# A fitted model's guesses for possibly hypothetical materials (not simulated directly)

When CsGdBeTe3 in Cmcm, no. 63 is calculated with ML-r²SCAN, the ΔE to next VB (same spin) is 0.036 eV. When Mo3N2Cl11 in Cmce, no. 64 is calculated with ML-r2SCAN+U, the ΔE to next VB (same spin) is 0.008 eV. When CoSb2O3Cl2 in P21/m is calculated with ML-r2SCAN+U+rVV10, the ΔE to next VB (same spin) is 0.009 eV. When LiSr2CrO6 in P1 is calculated with ML-r2SCAN+U, the ΔE to next VB (same spin) is 0.142 eV. We ran ML-r2SCAN+U on BaCo3V4O12 in Pm, no. 6 and found that its ΔE to next VB (same spin) is 0.009 eV. We ran ML-r2SCAN+U on Gd3MgFe5As2O17 in P1, no. 1 and found that its ΔE to next VB (same spin) is 0.304 eV. When V3ZnIn2O10 in R3m, no. 160 is calculated with ML-r2SCAN+U, the ΔE to next VB (same spin) is 0.008 eV. When Ba3Np2O7 in C2 is calculated with ML-r2SCAN+U, the ΔE to next VB (same spin) is 0.018 eV. We ran ML-r2SCAN+U on Ca3Fe10SnO20 in C2/m, no. 12 and found that its ΔE to next VB (same spin) is 0.060 eV. When Gd2(GeN2)NI in Cmmm is calculated with ML-r²SCAN, the ΔE to next VB (same spin) is 0.150 eV. We ran ML-r2SCAN+U on CaMnTi2O6 in R3, no. 146 and found that its ΔE to next VB (same spin) is 0.007 eV. When AgCoCl4 in P-1, no. 2 is calculated with ML-r2SCAN+U, the ΔE to next VB (same spin) is 0.018 eV. We ran ML-r2SCAN+rVV10 on Li2ReCl6 in R-3, no. 148 and found that its ΔE to next VB (same spin) is 0.093 eV. When Ra5Cr3C13 in P21 is calculated with ML-r2SCAN+U, the ΔE to next VB (same spin) is 0.006 eV. When TlYVBr6 in P312, no. 149 is calculated with ML-r2SCAN+U+rVV10, the ΔE to next VB (same spin) is 0.014 eV. We ran ML-r2SCAN+U on Mn4(Ta4O13)(TaO4)(Ta2O7) in P-1 and found that its ΔE to next VB (same spin) is 0.119 eV.